Estimates from a network trained on simulations for possibly hypothetical materials (not simulated directly)

ML-HSE06 run on IrAs in P2₁3 finished: estimated band-gap energy = 0.00 eV
ML-r²SCAN+rVV10 run on osmium(0001) [P6₃/mmc]/zinc selenide (110) [F-43m] stack (remark: this method failed a lab check) finished: ideal work of separation (W_sep) = 1.88 J/m2
ML-r²SCAN+rVV10 run on F-43m SiC(110) on I-42d AgGaSe2(101) (remark: this method failed a lab check) finished: ideal work of separation (W_sep) = 1.33 J/m2
ML-HSE06 run on AgCdAlTe3 in Cm, Au on Al's site (remark: further charges may be stable) finished: charge-state transition level (0/+) referenced to the VBM = 0.01 eV
ML-r²SCAN run on V₂RhAl in P4/mmm finished: ωp = 3.64 eV
ML-DD-RSH-CAM run on Sr3Nb6Si4O26 in P-62m, Nb vacancy (remark: further charges may be stable) finished: charge-state transition level (-/0) referenced to the VBM = 2.81 eV
ML-HSE06 run on KNd₄In₅S₁₃ in Pmn2₁ (remark: 4f levels left out) finished: estimated band-gap energy = 1.65 eV
ML-r²SCAN run on tantalum disilicide/germanium(110) contact finished: energy per unit interface area = 1.51 J/m2
ML-r²SCAN run on Ca₇Ru₆O₁₉ in C2/m, neutral vacancy on the Ca sublattice, Ca-rich conditions finished: E_form = 6.27 eV
ML-r²SCAN with hybrid band edges run on indium phosphide covered by a-Ba₂P₂O₇ (remark: a learned potential made the glass; this method failed a lab check) finished: conduction band offset (barrier for electrons) = 3.49 eV
ML-r²SCAN+rVV10 run on C₁₂H₂₄I₂MgN₆O₇ in C2 finished: hole effective mass mh* = 8.2 m_0
ML-r²SCAN+rVV10 with HSE06 band edges run on monolayer GeSe on Y(0001) (remark: this method failed a lab check) finished: barrier height ΦBn = 1.00 eV
ML-r²SCAN+rVV10 with HSE06 band edges run on V₂MoO₈(010) [Cmm2]/Y₆WO₁₂(01-12) [R-3] heterointerface, fit 2 finished: valence band offset Ev(V₂MoO₈) − Ev(Y₆WO₁₂) = -0.08 eV
ML-r²SCAN run on ZnGa₂₆Bi₂₇ in F-43m finished: ΔEf = -0.03 eV per atom
ML-r²SCAN run on Sc₅ZrIn₆ in Immm, (121) slab finished: vacuum work function = 3.90 eV
ML-r²SCAN run on Cd₂GaSbS₂ in Imm2, (010) slab finished: E_vac − E_VBM = 5.03 eV
ML-r²SCAN run on Ca2Sc3Zn3InNi2Pd2 in P2/m finished: incompressibility = 74 GPa
ML-r²SCAN+rVV10 with HSE06 band edges run on palladium(001) in contact with magnesium fluoride (110) finished: barrier height ΦBn = 3.41 eV
ML-r²SCAN with HSE06's shift run on melt-quenched amorphous Si₁₃.₈Ti₈.₉Sr₈.₉Al₅.₆O₆₂.₈ (remark: a learned potential made the glass; this method failed a lab check) finished: estimated Tauc-plot optical bandgap = 4.66 eV
ML-r²SCAN run on Y8As4Se3 in C2/m finished: modulus of elasticity in shear = 48.0 GPa
ML-r²SCAN and r²SCAN+rVV10 run on CaCdSe2 in Pmc21 finished: static dielectric constant = 8.2
ML-r²SCAN+rVV10 run on ML platinum disulfide on a nickel(111) electrode finished: Wad (unrelaxed) = 1.77 J/m2
ML-HSE06 run on K₂Cr₂O(GeO₄)₂ in Pnma finished: estimated band-gap energy = 2.93 eV
ML-r²SCAN run on ErGe2P2Ru5 in P4mm finished: modulus of elasticity in shear = 90 GPa
ML-r²SCAN+rVV10 run on 39.8P2O5·49.6CaO·10.5Y2O3 glass (remark: a learned potential made the glass) finished: elastic modulus = 63 GPa
ML-r²SCAN run on Ir₂SnSb in Pmmn finished: estimated band-gap energy = 0.00 eV
ML-r²SCAN and r²SCAN+rVV10 run on BaP2N4 in P6322 finished: static dielectric constant = 10.5
ML-r²SCAN+rVV10 with HSE06 band edges run on sodium antimony disulfide in Pnma, S antisite on the Sb site, optimal growth conditions for forming the defect (remark: further charges may be stable) finished: formation energy for EF in the middle of the band gap = 1.05 eV
ML-r²SCAN+rVV10 run on ML lead iodide on a rhenium(10-10) electrode finished: Wad (unrelaxed) = 0.66 J/m2
ML-r²SCAN run on Fe3Hf on amorphous HfO2 (remark: a learned potential made the glass) finished: W_sep (unrelaxed) = 3.25 J/m2
ML-r²SCAN run on SrCa2Sb4 in Immm finished: ωp = 3.43 eV
ML-r²SCAN run on a-CuSrTa (atomic ratio Cu:Sr:Ta = 68:24:8) (remark: a learned potential made the glass) finished: ΔE_form = 0.07 eV per atom